Surrogate-model predictions

Crystal & Theory & Remark & Work of separation (WoS) [J/m^2] \\
\hline
Zr3Te(101) (I-4) on a MgPSe3(0001) (R-3) substrate & ML-r²SCAN+rVV10 & this method failed a lab check: work of separation & 1.68 \\
Cmcm ScGe2(001) on P4/mbm Mo3B2(100) & ML-r²SCAN+rVV10 & - & 3.68 \\